Machine-learning estimates for possibly hypothetical materials (not calculations)

ML-r²SCAN+rVV10 with HSE06 band edges gives a P6<sub>3</sub>/mmc MoTe<sub>2</sub> (0001)/I4<sub>1</sub>/a AgTcO<sub>4</sub> (001) heterostructure, coincidence cell 2 a valence band offset of MoTe<sub>2</sub> with respect to AgTcO<sub>4</sub> of 1.97 eV. ML-r²SCAN+rVV10 with HSE06 band edges gives a Fm-3m CaF<sub>2</sub> (111)/F-43m SiC (111)A heterostructure, coincidence cell 4 a valence band offset of CaF<sub>2</sub> with respect to SiC of -5.67 eV.